crystalline Hf<sub>3</sub>ZrC<sub>4</sub>/a-SiO<sub>2</sub>; ML-DFT-r2SCAN (remark: a learned potential made the glass; this method failed a lab check); effective work function 4.38 eV
crystalline Rh on amorphous ZrO2; ML-DFT-r2SCAN (remark: a learned potential made the glass; this method failed a lab check); effective work function 4.87 eV
largely disordered LaPt/a-Al<sub>2</sub>O<sub>3</sub>; ML-DFT-r2SCAN (remark: a learned potential made the glass; this method failed a lab check); effective work function 3.32 eV
crystalline Ir3Hf on amorphous HfO2 with 4.5 O/nm² between them; ML-DFT-r2SCAN (remark: a learned potential made the glass; this method failed a lab check); effective work function 4.83 eV
LaTa/a-SiO<sub>2</sub>; ML-DFT-r2SCAN (remark: a learned potential made the glass; this method failed a lab check); effective work function 3.10 eV
Hf<sub>3</sub>Mn/a-SiO<sub>2</sub>; ML-DFT-r2SCAN (remark: a learned potential made the glass; this method failed a lab check); effective work function 3.67 eV
crystalline Tc on amorphous ZrO2; ML-DFT-r2SCAN (remark: a learned potential made the glass; this method failed a lab check); effective work function 4.24 eV
crystalline IrNb/a-HfO<sub>2</sub>; ML-DFT-r2SCAN (remark: a learned potential made the glass; this method failed a lab check); effective work function 4.19 eV
TcW/a-SiO<sub>2</sub>; ML-DFT-r2SCAN (remark: a learned potential made the glass; this method failed a lab check); effective work function 4.14 eV
In3Pt on amorphous SiO2; ML-DFT-r2SCAN (remark: a learned potential made the glass; this method failed a lab check); effective work function 3.99 eV
Al<sub>3</sub>Hf/a-HfO<sub>2</sub>; ML-DFT-r2SCAN (remark: a learned potential made the glass; this method failed a lab check); effective work function 3.50 eV
Sc<sub>3</sub>Be/a-ZrO<sub>2</sub>; ML-DFT-r2SCAN (remark: a learned potential made the glass; this method failed a lab check); effective work function 3.61 eV
AgIn/a-Al<sub>2</sub>O<sub>3</sub>, with 2 O/nm² at the interface; ML-DFT-r2SCAN (remark: a learned potential made the glass; this method failed a lab check); effective work function 4.68 eV
crystalline Ti3YN4 on amorphous HfO2; ML-DFT-r2SCAN (remark: a learned potential made the glass; this method failed a lab check); effective work function 3.54 eV
largely disordered Al<sub>3</sub>Ir/a-HfO<sub>2</sub>, with 4.5 O/nm² at the interface; ML-DFT-r2SCAN (remark: a learned potential made the glass; this method failed a lab check); effective work function 3.54 eV
LaTl on amorphous Al2O3; ML-DFT-r2SCAN (remark: a learned potential made the glass; this method failed a lab check); effective work function 3.40 eV
CuBa on amorphous ZrO2 with 2 O/nm² between them; ML-DFT-r2SCAN (remark: a learned potential made the glass; this method failed a lab check); effective work function 3.51 eV
MoNi on amorphous Al2O3 with 7 O/nm² between them; ML-DFT-r2SCAN (remark: a learned potential made the glass; this method failed a lab check); effective work function 5.42 eV
crystalline VTi/a-HfO<sub>2</sub>; ML-DFT-r2SCAN (remark: a learned potential made the glass; this method failed a lab check); effective work function 3.64 eV
largely disordered FePb on amorphous Al2O3 with 2 O/nm² between them; ML-DFT-r2SCAN (remark: a learned potential made the glass; this method failed a lab check); effective work function 4.50 eV
SbSc/a-Al<sub>2</sub>O<sub>3</sub>; ML-DFT-r2SCAN (remark: a learned potential made the glass; this method failed a lab check); effective work function 3.57 eV
crystalline W<sub>3</sub>ZrN<sub>4</sub>/a-ZrO<sub>2</sub>; ML-DFT-r2SCAN (remark: a learned potential made the glass; this method failed a lab check); effective work function 4.24 eV
Al<sub>3</sub>Ga/a-HfSiO<sub>4</sub>; ML-DFT-r2SCAN (remark: a learned potential made the glass; this method failed a lab check); effective work function 3.98 eV
largely disordered Lu<sub>3</sub>Pd/a-ZrO<sub>2</sub>; ML-DFT-r2SCAN (remark: a learned potential made the glass; this method failed a lab check); effective work function 3.51 eV
Co<sub>3</sub>Mo/a-HfO<sub>2</sub>; ML-DFT-r2SCAN (remark: a learned potential made the glass; this method failed a lab check); effective work function 4.20 eV
Sb<sub>3</sub>Ru/a-Al<sub>2</sub>O<sub>3</sub>, with 2 O/nm² at the interface; ML-DFT-r2SCAN (remark: a learned potential made the glass; this method failed a lab check); effective work function 5.01 eV
crystalline MgAl/a-Al<sub>2</sub>O<sub>3</sub>, with 2 O/nm² at the interface; ML-DFT-r2SCAN (remark: a learned potential made the glass; this method failed a lab check); effective work function 3.28 eV
FeHf/a-ZrO<sub>2</sub>; ML-DFT-r2SCAN (remark: a learned potential made the glass; this method failed a lab check); effective work function 3.75 eV
Ir3Ca on amorphous Al2O3; ML-DFT-r2SCAN (remark: a learned potential made the glass; this method failed a lab check); effective work function 3.61 eV
In<sub>3</sub>Co/a-HfO<sub>2</sub>, with 7 O/nm² at the interface; ML-DFT-r2SCAN (remark: a learned potential made the glass; this method failed a lab check); effective work function 4.74 eV
crystalline Ti<sub>3</sub>MoC<sub>4</sub>/a-ZrO<sub>2</sub>, with 4.5 O/nm² at the interface; ML-DFT-r2SCAN (remark: a learned potential made the glass; this method failed a lab check); effective work function 3.76 eV
Ti<sub>3</sub>La/a-HfO<sub>2</sub>, with 7 O/nm² at the interface; ML-DFT-r2SCAN (remark: a learned potential made the glass; this method failed a lab check); effective work function 3.32 eV